FrCoTaO2F4 (C2)
functional: ML-r²SCAN+U
hole effective mass m_h*: 20 mₑ

Ra2MgB6O12 (R-3)
functional: ML-DFT (r2SCAN)
hole effective mass m_h*: 4 mₑ

KY(BH4)4 (Cmcm)
functional: ML-DFT (r2SCAN)
hole effective mass m_h*: 4 mₑ

PbSn3Cl8 (R-3m)
functional: ML-r²SCAN+rVV10
hole effective mass m_h*: 2.1 mₑ